crystal & theory & remark & work of separation [J/m2] \\
\hline
BL NbS$_{2}$Br$_{2}$ (SG #12) & ML-r²SCAN+rVV10 & this method failed a lab check & 0.224 \\
double-layer VIrTe$_{4}$ & ML-r²SCAN+rVV10 & this method failed a lab check & 0.413 \\
double-layer ZrSiTe$_{4}$ & ML-r²SCAN+rVV10 & this method failed a lab check & 0.338 \\
bilayer CuSe2I & ML-r²SCAN+rVV10 & this method failed a lab check & 0.277 \\
double-layer LuTe$_{3}$ & ML-r²SCAN+rVV10 & this method failed a lab check & 0.391 \\
double-layer NiSb$_{2}$F$_{12}$ & ML-r²SCAN+rVV10 & this method failed a lab check & 0.289 \\
double-layer MnO(OH)$_{2}$ & ML-r²SCAN+rVV10 & this method failed a lab check & 0.822 \\
double-layer BiPSe$_{4}$ & ML-r²SCAN+rVV10 & this method failed a lab check & 0.250 \\
double-layer Zn$_{3}$Rh$_{2}$S$_{6}$ & ML-r²SCAN+rVV10 & this method failed a lab check & 0.449 \\
double-layer LaHI$_{2}$ & ML-r²SCAN+rVV10 & this method failed a lab check & 0.206 \\
double-layer OCo$_{2}$S$_{2}$ & ML-r²SCAN+rVV10 & this method failed a lab check & 0.420 \\
double-layer V$_{4}$Ge$_{2}$PdSe$_{12}$ & ML-r²SCAN+rVV10 & this method failed a lab check & 0.333 \\
bilayer NiAsSe3 & ML-r²SCAN+rVV10 & this method failed a lab check & 0.311 \\
bilayer AgAlCl4O12 & ML-r²SCAN+rVV10 & this method failed a lab check & 0.317 \\
double-layer ZrTeS & ML-r²SCAN+rVV10 & this method failed a lab check & 0.283 \\
double-layer CrI$_{3}$ & ML-r²SCAN+rVV10 & this method failed a lab check & 0.212 \\
double-layer CsHg$_{5}$Cl$_{11}$ & ML-r²SCAN+rVV10 & this method failed a lab check & 0.375 \\
double-layer NiSe$_{3}$ & ML-r²SCAN+rVV10 & this method failed a lab check & 0.446 \\
bilayer InTe & ML-r²SCAN+rVV10 & this method failed a lab check & 0.229 \\
double-layer Mg$_{2}$Al$_{2}$S$_{5}$ & ML-r²SCAN+rVV10 & this method failed a lab check & 0.246 \\
bilayer GaBr3 & ML-r²SCAN+rVV10 & this method failed a lab check & 0.170 \\
double-layer ThHCl & ML-r²SCAN+rVV10 & this method failed a lab check & 0.263 \\
double-layer CaCrSe3 & ML-r²SCAN+rVV10 & this method failed a lab check & 0.393 \\
bilayer NiBr2 & ML-r²SCAN+rVV10 & this method failed a lab check & 0.220 \\